Surrogate-model predictions

estimated HSE06 gives a V_Ge vacancy paired with a Li_i interstitial in SiGe, ordered as zinc blende (the real alloy is random) a charge-conserving binding energy for v_Ge(-3) + Li_i(+1) → v_Ge–Li_i(-2) of 1.8 eV.
estimated HSE06 predicts that Fe on Al's site next to Hf on Al's site in α-Al2O3 [R-3c] has a binding energy for all-neutral constituents of 3.53 eV.
estimated HSE06 gives a single Cl interstitial and the F_i defect side by side in CuAu-I ordered InGaAs2 (an ordered alloy) a binding energy associated with Cl_i(+1) + F_i(-1) → Cl_i–F_i(0) of 0.84 eV.
surrogate HSE06 gives the nearest-neighbour configuration of Cl at a site normally held by Si and one K atom in an interstitial position in 4H-SiC an energy lowering upon pairing, Cl_Si(-1) + K_i(+1) → Cl_Si–K_i(0) of 1.54 eV.
estimated HSE06 gives aluminum substituting for gallium next to indium substituting for gallium in zinc-blende GaAs a binding energy for E_F pinned at the conduction band's bottom of -0.01 eV.
ML-estimated HSE06 predicts that the Ge_B substitutional defect paired with one Be atom in an interstitial position at nearest-neighbour distance in h-BN [P63/mmc] has a binding energy (positive if they attract) (between neutral defects) of 2.14 eV.
surrogate HSE06 gives a Li_Ga substitution paired with niobium in place of one gallium atom in alpha-GaN a pair binding energy at total charge +1 of 1.44 eV.
surrogate HSE06 gives interstitial C as a nearest neighbour of Mg on the Ga sublattice in cubic GaP a binding energy (positive if they attract) (between neutral defects) of 1.48 eV.
ML-estimated HSE06 gives a copper atom occupying a silicon site beside boron substituting for silicon in alpha-quartz SiO2 [P3221] a complex binding energy with E_F at the conduction band's bottom of -1.94 eV.
ML-HSE06 gives a complex of Fe occupying one W site and substitutional O on the S site at nearest-neighbour separation in 2H-WS2 [P63/mmc] a complex binding energy, Fe_W(0) + O_S(0) → Fe_W–O_S(0) of 0.05 eV.
estimated HSE06 gives Zn substituting for In beside As in place of one In atom in zinc-blende InP a binding energy evaluated at mid-gap of 0.54 eV.
ML-HSE06 predicts that the nearest-neighbour pair of a single O vacancy and a single Y atom replacing Ga in β-Ga2O3 has a pair binding energy (Y_Ga(0) + v_O(0) → Y_Ga–v_O(0)) of -0.02 eV.
ML-estimated HSE06 gives the nearest-neighbour pair of an interstitial Co atom and interstitial Fe in diamond cubic Si [Fd-3m] a binding energy for E_F pinned at the conduction band's bottom of 0.34 eV.
ML-predicted HSE06 predicts that the Zr_Ga substitutional defect and Hf occupying one Ga site on neighbouring sites in cubic GaSb has a stabilization energy of the pair in Hf_Ga(+1) + Zr_Ga(+1) → Hf_Ga–Zr_Ga(+2) of -0.18 eV.
ML-HSE06 gives the Ga_Ca-H_i pair in fluorite CaF2 a binding energy with pair and constituents neutral of 4.1 eV.
ML-predicted HSE06 gives a single Cd atom replacing La and the Si-on-La substitution on neighbouring sites in hexagonal La2O3 [P-3m1] a charge-conserving binding energy for Cd_La(-3) + Si_La(-1) → Cd_La–Si_La(-4) of 0.36 eV.